ML-r2SCAN+rVV10 gives amorphous Ta56Ni18Te17Zn9 oxide (remark: a learned potential made the glass) a density of 6.9 g/cc.
ML-DFT-r2SCAN predicts that amorphous iron-tantalum-boron (70 at.% Fe, 13 at.% Ta and 17 at.% B) (remark: a learned potential made the glass) has a density of 9.3 g/cc.
ML-r2SCAN+rVV10 gives amorphous yttrium-selenium-sulfur (48 at.% Y, 36 at.% Se and 16 at.% S) (remark: a learned potential made the glass) a density of 5.0 g/cc.
ML-r2SCAN+rVV10 gives amorphous Zn43Mg28Al15Sn14 oxide (remark: a learned potential made the glass) a density of 4.8 g/cc.
ML-r2SCAN+rVV10 gives amorphous magnesium-germanium-arsenic-antimony (26 at.% Mg, 26 at.% Ge, 17 at.% As and 31 at.% Sb) (remark: a learned potential made the glass) a density of 5.0 g/cc.
ML-r2SCAN+rVV10 gives amorphous Zr22.4La13.1O64.5 (remark: a learned potential made the glass) a density of 5.8 g/cc.
ML-r2SCAN+rVV10 predicts that amorphous Ni56Bi44 oxide (remark: a learned potential made the glass) has a density of 7.7 g/cc.
ML-r2SCAN+rVV10 predicts that amorphous La54Si46 oxynitride with 59% N (remark: a learned potential made the glass) has a density of 5.2 g/cc.
ML-r2SCAN+rVV10 predicts that amorphous Al20.3B14.5Si9.3O26.3N29.6 (remark: a learned potential made the glass) has a density of 2.8 g/cc.
ML-DFT-r2SCAN predicts that amorphous zirconium-silicon-boron (8 at.% Zr, 83 at.% Si and 9 at.% B) (remark: a learned potential made the glass) has a density of 4.0 g/cc.
ML-r2SCAN+rVV10 gives amorphous Si12.5Hf12.1La11.1O61.1N3.2 (remark: a learned potential made the glass) a density of 6.1 g/cc.
ML-r2SCAN+rVV10 gives amorphous Si14.4Bi10.1B6.1Ti5.4O64 (remark: a learned potential made the glass) a density of 4.5 g/cc.
ML-r2SCAN+rVV10 predicts that amorphous hafnium-phosphorus-tellurium-selenium (26 at.% Hf, 5 at.% P, 60 at.% Te and 9 at.% Se) (remark: a learned potential made the glass) has a density of 6.9 g/cc.
ML-r2SCAN+rVV10 predicts that amorphous Sn23.8Zn8.3Hf4O63.9 (remark: a learned potential made the glass) has a density of 6.8 g/cc.
ML-r2SCAN+rVV10 gives amorphous Ta42Te41Al17 oxide (remark: a learned potential made the glass) a density of 6.1 g/cc.
ML-r2SCAN+rVV10 gives amorphous Al24.6Nb11O64.4 (remark: a learned potential made the glass) a density of 3.9 g/cc.
ML-r2SCAN+rVV10 predicts that amorphous germanium-antimony-tellurium (32 at.% Ge, 25 at.% Sb and 43 at.% Te) (remark: a learned potential made the glass) has a density of 5.7 g/cc.
ML-r2SCAN+rVV10 predicts that amorphous Si59Ca21Y20 oxide (remark: a learned potential made the glass) has a density of 3.2 g/cc.
ML-r2SCAN+rVV10 gives amorphous P30.9Sr3.8O34N31.4 (remark: a learned potential made the glass) a density of 3.0 g/cc.
ML-DFT-r2SCAN gives amorphous nickel-hafnium-boron (48 at.% Ni, 40 at.% Hf and 12 at.% B) (remark: a learned potential made the glass) a density of 11.9 g/cc.
ML-r2SCAN+rVV10 predicts that amorphous Zn42Si40C18 oxynitride with 50% N (remark: a learned potential made the glass) has a density of 3.8 g/cc.
ML-r2SCAN+rVV10 gives amorphous Ta81Zr19 oxide (remark: a learned potential made the glass) a density of 7.2 g/cc.
ML-DFT-r2SCAN gives amorphous cobalt-iron-hafnium (46 at.% Co, 42 at.% Fe and 12 at.% Hf) (remark: a learned potential made the glass) a density of 9.5 g/cc.
ML-r2SCAN+rVV10 predicts that amorphous Hf12.7Zr11.3B11.3O64.8 (remark: a learned potential made the glass) has a density of 6.2 g/cc.
ML-r2SCAN+rVV10 predicts that amorphous Hf14.2La9.6Ta6.7Sr5O64.5 (remark: a learned potential made the glass) has a density of 7.6 g/cc.
ML-r2SCAN+rVV10 gives amorphous Zr27.8Ba8.3O63.9 (remark: a learned potential made the glass) a density of 5.4 g/cc.
ML-DFT-r2SCAN predicts that amorphous nickel-hafnium-boron-phosphorus (12 at.% Ni, 12 at.% Hf, 69 at.% B and 7 at.% P) (remark: a learned potential made the glass) has a density of 7.3 g/cc.
ML-r2SCAN+rVV10 predicts that amorphous Si12.5P10Na8.5Sc5.9O63.1 (remark: a learned potential made the glass) has a density of 2.6 g/cc.
ML-r2SCAN+rVV10 predicts that amorphous bismuth-arsenic-selenium (45 at.% Bi, 22 at.% As and 33 at.% Se) (remark: a learned potential made the glass) has a density of 6.7 g/cc.
ML-r2SCAN+rVV10 gives amorphous aluminum-germanium-sulfur (87 at.% Al, 7 at.% Ge and 6 at.% S) (remark: a learned potential made the glass) a density of 3.4 g/cc.
ML-DFT-r2SCAN gives amorphous cobalt-aluminum-sodium-silicon (37 at.% Co, 33 at.% Al, 19 at.% Na and 11 at.% Si) (remark: a learned potential made the glass) a density of 4.0 g/cc.
ML-r2SCAN+rVV10 predicts that amorphous B66Si18Al16 oxide (remark: a learned potential made the glass) has a density of 2.0 g/cc.